At the ML-r²SCAN level, AlRu2Sc6 (Immm, #71) shows a predicted energy gap of 0.00 eV.
At the ML-r²SCAN level, a neutral vacant hydrogen site (VH) in C4H2Ag2O4 (P21/c, #14) (H-rich regime) shows a formation enthalpy of 1.74 eV.
At the ML-r²SCAN level, BiSnSr4 (P4/mmm, #123) shows a formation energy from the elements of -0.82 eV atom⁻¹.
According to ML-r²SCAN+rVV10 with HSE06 band edges, a vacant zinc site (VZn) in BiNSr2Zn (Cmc21, #36) (optimal growth conditions for forming the defect) (remark: further charges may be stable) has a defect formation energy E^f for a mid-gap Fermi level of 1.32 eV.
At the ML-HSE06 with spin-orbit coupling where it matters, over all directions level, Ge32OsSi31 (P-43m, #215) (carriers: electrons) shows an effective mass of electrons of 0.34 m_0.
According to ML-r²SCAN, O6PdSe2Sr (C2/c, #15) (temperature: 300 K) has a lattice thermal conductivity without isotope scattering of 2.37 W/(m·K).
At the ML-r²SCAN on a learned potential's paths level, migration of the ruthenium interstitial in GaRu2Ti (Fm-3m, #225) (path: the easiest) shows a migration energy of 0.32 eV.
At the ML-r²SCAN level, HfPtRhZn (F-43m, #216) shows a formation energy from the elements of -0.87 eV atom⁻¹.
According to ML-r²SCAN, largely disordered CaMo on an a-ZrO2 substrate (remark: a learned potential made the glass) has an unrelaxed W_ad of 3.84 J/m^2.
According to ML-r²SCAN+U, KMnO12P4 (C2/m, #12) has a bulk elastic modulus of 35.0 GPa.
At the ML-r²SCAN+rVV10 with HSE06 band edges level, the Cr (110)/HfGeO4 (001) (scheelite structure) interface shows a Φ_Bn of 1.86 eV.
At the ML-r²SCAN level, Mn7Ni5P29 (C2/c, #15) shows a bare plasma frequency ω_pl of 1.17 eV.